ML estimates (not first-principles results):

amorphous Hf43Ti37La20 oxide
functional: ML-r2SCAN+rVV10
remark: a learned potential made the glass
Young's modulus: 119 GPa

P26S53 (P1)
functional: ML-hybrid DFT (HSE06)
predicted band gap: 2.57 eV